Within ML-r2SCAN, the (10-10) facet of Nd-Ru-Mn compound NdRu3Mn2 (P6/mmm) is found to have a work function of 3.14 eV.
Within ML-r2SCAN+rVV10, V_Se (q = 0) in KAcSiSe4 (P21) (Se-rich chemical potentials) is found to have a defect formation enthalpy ΔHf of 2.51 eV.
Within ML-r2SCAN, Al and Zr on each other's sites in Zr-Co-Ir-Al compound ZrCoIrAl (F-43m) (charge: 0) is found to have an antisite pair formation energy (nearby sites) of 1.41 eV.
Within ML-r2SCAN+rVV10, amorphous Sn44In22Ga21Pb13 oxide (remark: a learned potential made the glass) is found to have a formation energy per atom of -1.81 eV atom⁻¹.